Surrogate-model predictions

formula & symmetry & system & method & remark & result \\
\hline
C & Fd-3m & Re on the C site next to interstitial H & estimated HSE06 & shallow levels aren't counted & +2/+1 level, VBM-referenced 2.32 eV \\
bixbyite In2O3 & - & Y-on-In substitution paired with Al substituting for In at nearest-neighbour distance & ML-HSE06 & - & binding energy when E_F lies at the host's own trapped hole's level 0.15 eV \\
bulk hexagonal BN & - & interstitial Al in charge state 0 & ML-estimated r2SCAN & - & long-range migration barrier 0.31 eV \\
MgO & Fm-3m & complex of Fe substituting for Mg and a Fe atom at an interstitial site & ML-estimated HSE06 & - & fixed-charge binding energy for Fe_Mg(0) + Fe_i(0) → Fe_Mg–Fe_i(0) 0.76 eV \\
HfO2 & - & As_O–V_O pair in the +1 charge state, polar orthorhombic & estimated HSE06 & - & migration barrier 2.08 eV \\
CaF2 & Fm-3m & N_F-N_F pair & ML-predicted HSE06 & shallow levels aren't counted & transition level above valence band (+4/+3) 1.19 eV \\
α-GaN & - & Mo_Ga-Sr_Ga complex & estimated HSE06 & - & fixed-charge binding energy (q = -1) 0.2 eV \\
α-quartz SiO2 & - & Na_Si-Sc_Si complex & ML-predicted HSE06 & shallow levels aren't counted & transition level above valence band (-2/-3) 4.59 eV \\